A machine-learned model estimated all of the following values to approximate the stated functional; they are not calculations or measurements. Some random noise has been added.

Our ML-r2SCAN estimate of the segregation energy (minimum dopant energy over interface sites minus its energy within the semiconductor) for the Pt interstitial placed at the Ag3Sb-on-Si(111) interface (remark: an idealized interface) is -1.39 eV.
The table lists the ML-r2SCAN segregation energy per atom (most stable interface position minus a position inside the semiconductor) for Y on Ge(001) with the B_i defect at the interface (remark: an idealized interface) as about -3.4 eV.
Next is amorphous La0.6Al0.4O1.5 on Ge(001) with the Sn_Ge substitutional defect at the interface (remark: an idealized interface; a learned potential made the glass), where ML-r2SCAN puts the solute segregation energy (energy with the dopant at its preferred interface site less that with it in the semiconductor) at -0.10 eV.
In ML-r2SCAN+rVV10, the relaxed work of separation associated with the Cu(111)/Sr-ended SrMoO3(001) (cubic perovskite structure) junction incorporating C at an areal density of 12.7 nm^-2 (remark: this method has passed no lab check, and failed one on pairs that react) is 1.4 J/m2.
Method: ML-HSE06; property: pairwise binding energy; structure: the nearest-neighbour configuration of the Zn_i defect and one Ta atom in an interstitial position in SiGe, ordered as zinc blende (the real alloy is random) (remark: all defects neutral); value: about 0.8 eV.
For Sr(111) bonded to Al-ended 211 MAX-type V2AlC(0001) with C at 0.57 monolayer coverage in between (remark: not checked against measurements), we find the ML-r2SCAN work of separation to be about 1.46 J/m².
Our ML-HSE06 estimate of the neutral-state binding energy for interstitial Li and one Pd atom in an interstitial position side by side in silicon is 0.8 eV.
ML-r2SCAN | a single P atom replacing Ge at the interface of Ge(110) with an overlayer of RhTe2 (relaxed from COD 1538719) (remark: an idealized interface) | solute segregation energy (energy with the dopant at its preferred interface site less that with it in the semiconductor) | -0.9 eV
If you need the neutral-pair binding energy (positive when the pair is more stable than its separate neutral parts) for the 1NN complex of interstitial Ni with one Zr atom in an interstitial position in silicon, ML-HSE06 gives 1.39 eV.
Within the ML-r2SCAN approximation, the interfacial dopant segregation energy for the amorphous Nb2O5/Si(001) interface with the Mn interstitial (remark: an idealized interface; a learned potential made the glass) takes the value -0.62 eV.
The ML-r2SCAN+rVV10 data give the separation energy per unit area (after relaxation, impurity kept on the side that minimizes the energy) for the Cu(111)/orthorhombic perovskite-type LaScO3(100) stack with 2.2e14 atoms/cm² of Cl between the layers (remark: this method failed a lab check: a work of adhesion's change between two substrates) as 0.8 J/m2.
In the case of Ti at an interstitial site at the boundary between Si(001) and a film of amorphous TiO2 (remark: an idealized interface; a learned potential made the glass), the segregation energy (final minus initial energy as the dopant leaves the semiconductor interior for the best interface site) from ML-r2SCAN is -1.7 eV.
The value we adopt for the ML-r2SCAN+rVV10 impurity-modified work of separation of the Ru(0001)/SrO(110) (rock salt structure) interface after the addition of Si at a coverage of 0.44 ML (remark: this method failed a lab check: a work of adhesion's change between two substrates) is 2.7 J/m².
The defect binding energy (pair and separate parts all uncharged, positive means bound) obtained with ML-HSE06 for B at an interstitial site and a single Ga atom replacing Ge on neighbouring sites in Ge is 1.1 eV.
The ML-HSE06 result for the defect binding energy (pair and separate parts all uncharged, positive means bound) of the Fe_i defect immediately neighbouring the Li_i defect in bixbyite Sc2O3 is about 0.6 eV.
For Pt3Sn(111) bonded to SiO2(0001) (quartz structure) with 0.42 ML of Cl in between (remark: not checked against measurements), ML-r2SCAN gives the relaxed work of separation (impurity left on the energetically preferred surface) as 0.1 J/m².
Estimated solute segregation energy (energy with the dopant at its preferred interface site less that with it in the semiconductor) for substitutional Se at an interface site in the Rh2Ge (Co2Si type)/Si(001) stack (remark: an idealized interface) (ML-r2SCAN): -2.1 eV.
